Approximate values from a learned model (not calculations).

With ML-r²SCAN, from the Fermi surface, we obtain for Mg5Si in P-62m a mean plasma frequency of 5.82 eV.